Estimated by a model fitted to DFT

trigonal SrMg<sub>2</sub>As<sub>2</sub>(0001) grown on monoclinic Cu<sub>2</sub>SiS<sub>3</sub>(010) | ML-estimated r2SCAN+rVV10 | work of interfacial separation 0.8 J/m2
hexagonal Ta<sub>3</sub>AlC<sub>2</sub>(0001) grown on tetragonal Hf<sub>2</sub>Ge(101) | ML-estimated r2SCAN+rVV10 | work of interfacial separation 4.2 J/m2
Pm-3m LaPd3(110) on Pnnm FeAs2(101) | ML-estimated r2SCAN+rVV10 (remark: this method failed a lab check: work of separation) | work of interfacial separation 2.5 J/m2
hexagonal TaS<sub>2</sub>(0001) grown on trigonal Ti<sub>2</sub>O(01-11) | ML-estimated r2SCAN+rVV10 | work of interfacial separation 2.6 J/m2